Rough figures, taken from calculations and perturbed at random.

Next is Al in place of Ge or Si at the interface of Si0.5Ge0.5 on Ge(001) (1.55×10¹⁴ per cm²) (remark: the alloy is an ordered stand-in), where approximate HSE06 puts the solute segregation energy ΔE_seg referenced to a bulk-like site in Ge at about 0.04 eV.
Question: For C substituting for Ge at the interface between GaAs and the Ge(110) substrate (1.46×10¹⁴ per cm²), what is the solute segregation energy ΔE_seg referenced to a bulk-like site in Ge in approximate r2SCAN? Answer: about -0.21 eV.
What does approximate HSE06 give for the segregation energy from bulk Si0.75Ge0.25 of substitutional In on Ge or Si sites at the Si/Si0.75Ge0.25(001) heterointerface (1.66×10¹⁴ per cm²) (remark: the alloy is an ordered stand-in)? -0.01 eV.
Estimated segregation energy from bulk Si0.75Ge0.25 for O as an interstitial at the interface of Si0.75Ge0.25 on Si(110) (1.19×10¹⁴ per cm²) (remark: the alloy is an ordered stand-in) (approximate HSE06): about -0.1 eV.
In the approximate HSE06 description of substitutional N on Ge or Si sites at the Si/Si0.75Ge0.25(001) heterointerface (1.66×10¹⁴ per cm²) (remark: another sort of site lies lower; the alloy is an ordered stand-in; a nearly equal site gives another shift), the segregation energy from bulk Si0.75Ge0.25 is about 0.0 eV.
Going by approximate r2SCAN, the segregation energy from bulk Al0.5Ga0.5As for Zn in place of Al or Ga at the interface of Al0.5Ga0.5As on GaAs(001) (1.56×10¹⁴ per cm²) should be -0.1 eV.
For a system consisting of B in place of Ge or Si at the interface of Ge on Si(001) (1.69×10¹⁴ per cm²), the approximate r2SCAN solute segregation energy ΔE_seg referenced to a bulk-like site in Si is about -0.31 eV.
When F as an interstitial at the interface of GaAs on Ge(110) (1.46×10¹⁴ per cm²) is treated with approximate HSE06, the segregation energy from bulk GaAs is -0.2 eV.
In the approximate r2SCAN description of the Ge/Si(111) heterojunction with Tl on an interfacial Ge or Si site (1.95×10¹⁴ per cm²), the solute segregation energy ΔE_seg referenced to a bulk-like site in Ge is about 0.0 eV.
Entry for Ga in place of Ge or Si at the interface of Si0.5Ge0.5 on Si(111) (1.95×10¹⁴ per cm²) (remark: the alloy is an ordered stand-in): approximate HSE06 solute segregation energy ΔE_seg referenced to a bulk-like site in Si = -0.3 eV.
In the approximate r2SCAN description of Se substituting for P at the In0.5Al0.5P/In0.5Ga0.5P(001) heterointerface (1.55×10¹⁴ per cm²), the segregation energy from bulk In0.5Ga0.5P is 0.04 eV.
Q: What is the approximate HSE06 segregation energy from bulk Al0.5Ga0.5As for interfacial In occupying Al or Ga lattice sites in the Al0.5Ga0.5As/GaAs(001) heterostructure (1.56×10¹⁴ per cm²)? A: 0.01 eV.
What does approximate r2SCAN give for the segregation energy from bulk Si0.5Ge0.5 of the Si0.5Ge0.5/Si(111) interface containing Cu interstitials (0.65×10¹⁴ per cm²) (remark: another sort of site lies lower; the alloy is an ordered stand-in)? -0.2 eV.
In approximate HSE06, the segregation energy from bulk Si0.75Ge0.25 associated with the Si0.75Ge0.25/Si(001) interface containing Cl interstitials (1.69×10¹⁴ per cm²) (remark: the alloy is an ordered stand-in) is about 0.0 eV.
Approximate r2SCAN segregation energy from bulk In0.25Ga0.75As for interfacial Sc occupying Ga or In lattice sites in the In0.25Ga0.75As/GaAs(001) heterostructure (1.56×10¹⁴ per cm²): about 0.1 eV.
Here the segregation energy from bulk In0.5Ga0.5P for interfacial Be occupying Ga or In lattice sites in the In0.5Ga0.5P/GaAs(001) heterostructure (1.56×10¹⁴ per cm²) is given by approximate r2SCAN as about -0.2 eV.
With exchange and correlation described by approximate r2SCAN, the solute segregation energy ΔE_seg referenced to a bulk-like site in Ge for Mg substituting for Ge at the interface between GaAs and the Ge(110) substrate (1.46×10¹⁴ per cm²) is -0.38 eV.
Method: approximate r2SCAN; property: solute segregation energy ΔE_seg referenced to a bulk-like site in Si; structure: substitutional Be on Ge or Si sites at the Si0.75Ge0.25/Si(001) interface (0.84×10¹⁴ per cm²) (remark: the alloy is an ordered stand-in); value: about -0.3 eV.
